Surrogate-model predictions

- hexagonal Hf(0001)/cubic Ni3Ge(111) junction: ML-predicted r²SCAN+rVV10 work of separation 4.55 J/m²
- tetragonal TiH2(112)/rhombohedral Y2C(0001) junction: ML-predicted r²SCAN+rVV10 work of separation 2.08 J/m²